ML-r2SCAN+rVV10 predicts that bilayer Ta3IrSe8 (remark: this method failed a lab check) has a work of separation of 0.342 J/m².